Values estimated by a neural network for materials that may not exist (not calculations):

When Ca2SiTe2Se2 (space group P21/m, no. 11) is calculated with ML-HSE, the electronic permittivity is 6.31.

When Ti9C8As2 (01-11) (space group P-3m1, no. 164) is calculated with ML-r²SCAN, the surface energy is 1.57 J/m2.

We ran an ML model of a dielectric-dependent hybrid with spin–orbit coupling on the junction between AgNb0.25Ta0.75O3 and CaSnO3 (substrate: GdScO3(001)) (remark: this method failed a lab check) and found that its hole barrier from the first layer into the second is 1.37 eV.

We ran ML-r²SCAN on the neutral point defect v_C in TiVGaC (space group P-3m1, no. 164) (C-rich limit) and found that its formation energy is 2.99 eV.

We ran ML-r2SCAN+rVV10 with HSE06 band edges on single-layer α-In2Se3 (tetrahedral In down)/TiS2 (remark: this method failed a lab check) and found that its electron barrier is 1.35 eV.

We ran ML-r²SCAN on the (10-10) face of VTe (vanadium monotelluride) (space group P63/mmc, no. 194) (from the bulk band edges) and found that its ionization potential is 5.02 eV.

When the In(101)/LiF(001) interface is calculated with ML-r2SCAN+rVV10 with HSE06 band edges, the electron barrier is 5.87 eV.

We ran ML-r²SCAN on amorphous La57Mn36Al7 oxynitride with 60% N (remark: a learned potential made the glass) and found that its static dielectric constant is 23.7.

We ran ML-r²SCAN on EuHfTi3Si13Ni (space group Pmm2) and found that its formation energy is -0.43 eV/atom.

When Ta2Ti2C3 (space group R-3m, no. 166) is calculated with ML-r²SCAN, the shear modulus is 167 GPa.

We ran ML-r2SCAN+rVV10 with HSE06 band edges on TaP(001)/ThO2(111), coincidence cell 3 (remark: this method failed a lab check) and found that its electron barrier is 1.67 eV.

We ran ML-r2SCAN+rVV10 on double-layer CaTiSe3 (remark: this method failed a lab check) and found that its work of separation is 0.329 J/m².